Neural-network predictions for real and hypothetical materials.

ML-r²SCAN predicts that a neutral Pt vacancy in Hf3PtO8 in P-1 (Pt-rich) has a formation enthalpy of 6.0 eV. ML-r²SCAN gives neutral V_{Ru} in cubic SrNa3Ru4O12 in Im-3, no. 204 (Ru-rich regime) a formation enthalpy of 4.2 eV. ML-r²SCAN predicts that neutral V_{O} in monoclinic Ag2BiGaO4 in P2/m, no. 10 (O-rich regime) has a formation enthalpy of 2.7 eV. ML-r²SCAN predicts that a neutral Co vacancy in MoCoB in Pnma (Co-rich) has a formation enthalpy of 2.2 eV.